Properties predicted by machine learning for possibly hypothetical materials (not first-principles results).

We ran ML-r²SCAN+rVV10 with HSE06 band edges on F-43m GaP(110) on Pnma WO3(100) and found that its valence band offset (GaP relative to WO3) is 2.58 eV.
When Re on top of N-terminated diamond(111) is calculated with ML-r2SCAN, the γ_int is 4.74 J m⁻².
We ran ML-r²SCAN+U on Rb4Sr2MgMnF12 (space group No. 225) and found that its hole effective mass is 15.9 m0.
We ran ML-r²SCAN+rVV10 on amorphous Ge21In7Se40Te32 (remark: a learned potential made the glass) and found that its formation energy is -0.14 eV per atom.
We ran ML-HSE06 on Bi2CoFeO6 (space group No. 157) and found that its electronic dielectric constant is 6.21.
We ran an ML model of the study of a defect (r²SCAN, against HSE06's band edges, with one trapped carrier's self-interaction removed) on interstitial Mg in Zn2TiO4 (space group Imma) (remark: further charges may be stable) and found that its defect formation energy E_f (E_F at midgap, most favorable chemical potentials) is 0.25 eV.
When the YPr2(105) surface (space group No. 139) is calculated with ML-r2SCAN, the specific surface energy is 0.89 J m⁻².
We ran ML-r²SCAN with HSE06 band edges on Sb replacing Nb (Sb_{Nb}) in Ba2Nb2O7 (space group No. 36) (at the chemical potential limit most favorable to the defect) (remark: further charges may be stable) and found that its defect formation energy at mid-gap is -0.13 eV.
When the SrPdSb(10-12) surface (space group No. 187) is calculated with ML-r2SCAN, the specific surface energy is 0.77 J m⁻².
We ran ML-r²SCAN with HSE06's shift on Ag–Ge–Se–S glass (9 at.% Ag, 31 at.% Ge, 48 at.% Se and 12 at.% S) (remark: a learned potential made the glass; this method failed a lab check) and found that its predicted E_g (Tauc) is 1.23 eV.
When the orthorhombic Cu2SnTe3(010)/monoclinic As2S3(010) interface is calculated with ML-r²SCAN+rVV10 with HSE06 band edges (remark: this method failed a lab check), the n-type barrier height is 1.01 eV.
We ran ML-r²SCAN+rVV10 with HSE06 band edges on O replacing Se (O_{Se}) in BaSe3 (space group No. 113) (remark: further charges may be stable) and found that its (0/-) level relative to the valence band maximum is 1.48 eV.
We ran ML-HSE06 on the BiB2O4F(11-28) surface (space group No. 145) (from the bulk band edges) and found that its ionization potential (IP) is 8.07 eV.
When LaLuMgIr (space group No. 216) is calculated with ML-r2SCAN, the modulus of elasticity in shear is 24.7 GPa.
When ZnCo18AgGe4 (space group No. 82) is calculated with ML-r2SCAN, the modulus of elasticity in shear is 58 GPa.
When ZrC (space group No. 225) is calculated with ML-r2SCAN, the bulk modulus K is 232 GPa.
When K2Rb2Ce2Cd3Te8 (space group No. 36) (temperature: 300) is calculated with ML-r²SCAN+rVV10, the average lattice thermal conductivity κ_L at 300 K without isotope scattering (Boltzmann transport equation, r2SCAN) is 0.63 W m⁻¹ K⁻¹.
When Ta2NbIn (space group No. 26) is calculated with ML-PBEsol, the ρ(300 K) is 58 micro-ohm cm.
When the (111) surface of SrTiO2 (space group Pmma) is calculated with ML-r2SCAN, the specific surface energy is 0.92 J m⁻².
We ran ML-r2SCAN on SrScO(BO3) (space group No. 14) and found that its electronic dielectric constant is 3.34.
We ran ML-r²SCAN+rVV10 on P63/mcm Sc5Ge3(0001) on P-3m1 Pr2O3(01-11) (remark: this method failed a lab check) and found that its work of interfacial separation is 1.61 J m⁻².
When P14H10N6 (space group No. 2) is calculated with ML-r²SCAN+rVV10, the electron effective mass m* is 1.62 m0.
When amorphous Al40Te34Se26 is calculated with ML-r²SCAN with HSE06's shift (remark: a learned potential made the glass; this method failed a lab check), the predicted E_g (Tauc) is 1.84 eV.
When the ZrSiS/ZrNCl monolayer contact is calculated with ML-r²SCAN+rVV10, the unrelaxed W_sep is 0.24 J m⁻².